Approximate values from a learned model for possibly hypothetical materials.

a Ni(001) coating on C49-structured TiSi$_{2}$(111) was studied in ML-r²SCAN+rVV10 (remark: this method failed a lab check), where its interfacial cleavage energy equals 4.26 J/m². Rh(001) on Ni2Si(100) (Co2Si structure) was studied in ML-r²SCAN+rVV10 (remark: this method failed a lab check), where its interfacial cleavage energy equals 4.48 J/m². a Cu(111) coating on LaOBr(001) was studied in ML-r²SCAN+rVV10 (remark: this method failed a lab check), where its interfacial cleavage energy equals 0.39 J/m². Within ML-r²SCAN+rVV10, Al(001) on B-ended TiB2(0001) (aluminium diboride structure) (remark: this method failed a lab check) is found to have an interfacial cleavage energy of 3.62 J/m². Within ML-r²SCAN+rVV10, a Zn(0001) coating on β-gallia-structured Al$_{2}$O$_{3}$(100) (remark: this method failed a lab check) is found to have an interfacial cleavage energy of 0.40 J/m². Within ML-r²SCAN+rVV10, a Ni(111) coating on CdF$_{2}$(110) (remark: this method failed a lab check) is found to have an interfacial cleavage energy of 1.24 J/m². K(110) on TiAl-ended Ti3AlC(111) (antiperovskite structure) was studied in ML-r²SCAN+rVV10 (remark: this method failed a lab check), where its interfacial cleavage energy equals 1.09 J/m². a Sr(111) coating on TaB(111) was studied in ML-r²SCAN+rVV10 (remark: this method failed a lab check), where its interfacial cleavage energy equals 2.01 J/m². Within ML-r²SCAN+rVV10, a Re(0001) coating on Sr-terminated SrHfO$_{3}$(101) (remark: this method failed a lab check) is found to have an interfacial cleavage energy of 1.07 J/m². Within ML-r²SCAN+rVV10, a Rh(001) coating on Ga-terminated Ti$_{2}$GaC(0001) (remark: this method failed a lab check) is found to have an interfacial cleavage energy of 4.99 J/m². Ta(110) on NiGe(210) (MnP structure) was studied in ML-r²SCAN+rVV10 (remark: this method failed a lab check), where its interfacial cleavage energy equals 3.66 J/m². a Re(0001) coating on V-terminated V$_{3}$Si(111) was studied in ML-r²SCAN+rVV10 (remark: this method failed a lab check), where its interfacial cleavage energy equals 4.77 J/m². Within ML-r²SCAN+rVV10, a Ba(110) coating on Pt-terminated PtCoO$_{2}$(0001) (remark: this method failed a lab check) is found to have an interfacial cleavage energy of 3.57 J/m². Within ML-r²SCAN+rVV10, Pt3Sn(111) on Hf-ended SrHfO3(101) (orthorhombic perovskite structure) (remark: this method failed a lab check) is found to have an interfacial cleavage energy of 1.37 J/m². a CuAu(101) coating on LaPO$_{4}$(010) was studied in ML-r²SCAN+rVV10 (remark: this method failed a lab check), where its interfacial cleavage energy equals 0.56 J/m². CuZn(110) on SiC(11−20) (4H structure) was studied in ML-r²SCAN+rVV10 (remark: this method failed a lab check), where its interfacial cleavage energy equals 2.30 J/m². a Fe(110) coating on CaMoO$_{4}$(112) was studied in ML-r²SCAN+rVV10 (remark: this method failed a lab check), where its interfacial cleavage energy equals 1.22 J/m². Within ML-r²SCAN+rVV10, a Cu(001) coating on V$_{2}$C(110) (remark: this method failed a lab check) is found to have an interfacial cleavage energy of 3.55 J/m². Within ML-r²SCAN+rVV10, a Ru(0001) coating on TaSi$_{2}$(0001) (remark: this method failed a lab check) is found to have an interfacial cleavage energy of 5.45 J/m². Al(111) on ZrC(001) (rock salt structure) was studied in ML-r²SCAN+rVV10 (remark: this method failed a lab check), where its interfacial cleavage energy equals 2.09 J/m². W(110) on TaN-ended Ta2N(11−21) (ε-Fe2N structure) was studied in ML-r²SCAN+rVV10 (remark: this method failed a lab check), where its interfacial cleavage energy equals 4.92 J/m². Within ML-r²SCAN+rVV10, a CuAu(101) coating on baddeleyite-structured HfO$_{2}$(−111) (remark: this method failed a lab check) is found to have an interfacial cleavage energy of 0.91 J/m². Within ML-r²SCAN+rVV10, a Ni(111) coating on LaScO$_{3}$(010) (remark: this method failed a lab check) is found to have an interfacial cleavage energy of 1.55 J/m². Within ML-r²SCAN+rVV10, Ni(001) on LaInO3(001) (orthorhombic perovskite structure) (remark: this method failed a lab check) is found to have an interfacial cleavage energy of 2.14 J/m². a RuAl(110) coating on PtSi(111) was studied in ML-r²SCAN+rVV10 (remark: this method failed a lab check), where its interfacial cleavage energy equals 3.41 J/m². Pb(001) on Hf-ended SrHfO3(010) (orthorhombic perovskite structure) was studied in ML-r²SCAN+rVV10 (remark: this method failed a lab check), where its interfacial cleavage energy equals 0.55 J/m². a Cu$_{3}$Au(111) coating on HfN(001) was studied in ML-r²SCAN+rVV10 (remark: this method failed a lab check), where its interfacial cleavage energy equals 2.72 J/m². Within ML-r²SCAN+rVV10, a Rh(111) coating on SrF$_{2}$(110) (remark: this method failed a lab check) is found to have an interfacial cleavage energy of 0.56 J/m². Within ML-r²SCAN+rVV10, Y(0001) on TaSi2(11−21) (C40 structure) (remark: this method failed a lab check) is found to have an interfacial cleavage energy of 3.22 J/m². Within ML-r²SCAN+rVV10, Cu(001) on TiO2(001) (brookite structure) (remark: this method failed a lab check) is found to have an interfacial cleavage energy of 1.13 J/m². Within ML-r²SCAN+rVV10, a CuAu(101) coating on KBr(110) (remark: this method failed a lab check) is found to have an interfacial cleavage energy of 0.48 J/m². an Ag(111) coating on TiN(001) was studied in ML-r²SCAN+rVV10 (remark: this method failed a lab check), where its interfacial cleavage energy equals 1.39 J/m².